Machine-learning estimates, not calculations

| Formula | System | Theory | E_bind (positive means attraction) for (Al_{Hf}–K_{i})[0] formed from Al_{Hf}[-] + K_{i}[+] [eV] |
|---|---|---|---|
| monoclinic HfO2 | aluminum substitutional on hafnium neighboring a potassium interstitial defect | ML-DFT-HSE06 | 1.06 |